Estimates from a network trained on simulations

At the ML-DFT (r2SCAN) level, the (110) surface of Mg3Si6As8 [P4332] shows a surface energy γ of 0.71 J m⁻². According to ML-DFT (r2SCAN), CsLaP4O12 [P21] has a bulk elastic modulus of 44.9 GPa. According to ML-r2SCAN+rVV10, Fm-3m SnTe(100) on F-43m BP(110) (remark: this method failed a lab check) has a work of separation W$_{sep}$ of 0.96 J m⁻². According to ML-DFT (r2SCAN), the (010) surface of SnGe9 [P21] (from the bulk band edges) has an ionization potential (IP) of 4.67 eV.